# A fitted model's guesses for materials that may not exist

Calculations on rhombohedral BaBi2Te4 (R-3m) with ML-r²SCAN and r²SCAN+rVV10 yield a static relative permittivity of 39.4.
Calculations on BaMg2P2 (P-3m1) with ML-r²SCAN and r²SCAN+rVV10 yield a static relative permittivity of 13.8.
Calculations on hexagonal Mn7H12Cl2 (P-6) with ML-DFT-r2SCAN yield a static relative permittivity of 12.6.
Calculations on trigonal Li2Be2MnAl2O7 (P3m1) with ML-r²SCAN+U, with HSE06's ε∞ yield a static relative permittivity of 9.5.
With ML-r²SCAN+U and HSE06, we obtain for Fe3OsO7 (P-1) a static relative permittivity of 30.2.
Calculations on rhombohedral OsBeGe (R-3) with ML-DFT-r2SCAN yield a static relative permittivity of 38.7.
Calculations on Co4Cu2Ge3F24 (Cmm2) with ML-r²SCAN+U and PBEsol+U yield a static relative permittivity of 6.6.
With ML-DFT-r2SCAN, we obtain for tetragonal La3YIn4O12 (P4/nmm) a static relative permittivity of 23.9.